Q: What does ML-r²SCAN give for Al8Cr3Te2Rh3 (Cm)?
A: The interband imaginary permittivity ε″ at 0.75 eV is 21.3.

Task: estimate the ML-r²SCAN result for Dy2PGa8 (P4/mmm).
Answer: interband imaginary permittivity ε″ at 0.75 eV 71

Task: estimate the ML-r²SCAN result for SrCu2P (R-3m).
Answer: interband imaginary permittivity ε″ at 0.75 eV 4.54

Task: estimate the ML-r²SCAN result for Cs3Nd2Zn2Si6Ag (P-42m).
Answer: interband imaginary permittivity ε″ at 0.75 eV 13.8

Task: estimate the ML-r²SCAN result for LaY3Sc2Nb (P4/mmm).
Answer: interband imaginary permittivity ε″ at 0.75 eV 52

Task: estimate the ML-r²SCAN result for YMg2Ga2 (I4/mmm).
Answer: interband imaginary permittivity ε″ at 0.75 eV 35.2

Task: estimate the ML-r2SCAN+rVV10 result for WMoSnS3 (P3m1).
Answer: interband imaginary permittivity ε″ at 0.75 eV 7.0

Q: What does ML-r²SCAN give for Sc4PtZn2 (R-3m)?
A: The interband imaginary permittivity ε″ at 0.75 eV is 51.0.

Task: estimate the ML-r²SCAN result for Mg8ReAg2 (C2/m).
Answer: interband imaginary permittivity ε″ at 0.75 eV 60

Task: estimate the ML-r²SCAN result for Sc2ZnSb (Amm2).
Answer: interband imaginary permittivity ε″ at 0.75 eV 25.4

Q: What does ML-r²SCAN give for V4AlSnC2 (P-6m2)?
A: The interband imaginary permittivity ε″ at 0.75 eV is 39.5.

Q: What does ML-r²SCAN give for UIr3B2 (P6/mmm)?
A: The interband imaginary permittivity ε″ at 0.75 eV is 34.9.

Q: What does ML-r²SCAN give for Nb12AuGa3 (Pmmm)?
A: The interband imaginary permittivity ε″ at 0.75 eV is 70.

Q: What does ML-r²SCAN give for Ag4Zr3 (I4/mmm)?
A: The interband imaginary permittivity ε″ at 0.75 eV is 29.2.

Q: What does ML-r²SCAN give for MoCoGa (I4mm)?
A: The interband imaginary permittivity ε″ at 0.75 eV is 26.0.

Task: estimate the ML-r²SCAN result for V2Ru5Si (Pbam).
Answer: interband imaginary permittivity ε″ at 0.75 eV 46.6

Q: What does ML-r²SCAN give for Sr2MgNi7 (P6/mmm)?
A: The interband imaginary permittivity ε″ at 0.75 eV is 46.4.

Task: estimate the ML-r²SCAN result for Co6Ge2C (P4/mmm).
Answer: interband imaginary permittivity ε″ at 0.75 eV 33.4

Q: What does ML-r²SCAN give for CuNi10Pt6Rh7 (P212121)?
A: The interband imaginary permittivity ε″ at 0.75 eV is 86.

Task: estimate the ML-r²SCAN result for Ca3Mn3H3Pd22 (P4/mmm).
Answer: interband imaginary permittivity ε″ at 0.75 eV 46.2

Task: estimate the ML-r²SCAN result for Mn2Rh2O7 (Fd-3m).
Answer: interband imaginary permittivity ε″ at 0.75 eV 23.1

Q: What does ML-r²SCAN give for La5Zn2In9Sn (P4/mmm)?
A: The interband imaginary permittivity ε″ at 0.75 eV is 63.

Q: What does ML-r²SCAN give for Sr2IrPdZn6 (Fm-3m)?
A: The interband imaginary permittivity ε″ at 0.75 eV is 8.0.

Q: What does ML-r²SCAN give for Sr2Ni4ZnSn3 (P-4m2)?
A: The interband imaginary permittivity ε″ at 0.75 eV is 38.4.